Crystal  Symmetry  Functional  Result
Nd3ZnN  Pm-3m, No. 221  ML-r2SCAN  direction-averaged coefficient of linear thermal expansion (CLTE) at room temperature 9 ×10⁻⁶ K⁻¹
Sc3Ga5O12  Ia-3d, No. 230  ML-r2SCAN  direction-averaged coefficient of linear thermal expansion (CLTE) at room temperature 9 ×10⁻⁶ K⁻¹
Mg2NiWO6  R3, No. 146  ML-r²SCAN, quasi-harmonic to first order  direction-averaged linear expansion coefficient α_L(300 K) computed with the r2SCAN functional 8 ×10⁻⁶ K⁻¹
SrCu2S2  I4/mmm, No. 139  ML-r²SCAN+rVV10, quasi-harmonic to first order  direction-averaged linear expansion coefficient α_L(300 K) computed with the r2SCAN functional 21 ×10⁻⁶ K⁻¹
Ga2HfO5  Pbam, No. 55  ML-r²SCAN, quasi-harmonic to first order  direction-averaged linear expansion coefficient α_L(300 K) computed with the r2SCAN functional 6 ×10⁻⁶ K⁻¹
Y4Rh2C  Fd-3m, No. 227  ML-r²SCAN, quasi-harmonic to first order  direction-averaged linear expansion coefficient α_L(300 K) computed with the r2SCAN functional 9 ×10⁻⁶ K⁻¹
Al5Sb4P  Cc  ML-r²SCAN+rVV10, quasi-harmonic to first order  direction-averaged linear expansion coefficient α_L(300 K) computed with the r2SCAN functional 5 ×10⁻⁶ K⁻¹
Sr3Au4Sn4  Immm, No. 71  ML-r2SCAN  direction-averaged coefficient of linear thermal expansion (CLTE) at room temperature 17 ×10⁻⁶ K⁻¹